Task: estimate the ML-r²SCAN+rVV10 with HSE06 band edges result for SrCaSn(100) on top of CaO(100).
Answer: valence offset (film less substrate) 3.71 eV

Q: What does ML-DFT (r2SCAN) give for NiB on N-terminated diamond(001)?
A: The interface energy is 3.19 J/m².